Machine-learning estimates, not calculations

We ran estimated HSE06 hybrid DFT on a Fe interstitial defect paired with Ti at the Hf position (Fe<sub>i</sub>–Ti<sub>Hf</sub>) in monoclinic hafnium oxide in P2<sub>1</sub>/c (remark: shallow levels aren't counted) and found that its transition level below conduction band (0/-1) is 1.69 eV.